Surrogate-model predictions

K on Hf's site next to interstitial K in monoclinic HfO2 in P21/c was studied in estimated HSE06, where its binding energy with the Fermi level at the conduction band's bottom equals 0.82 eV.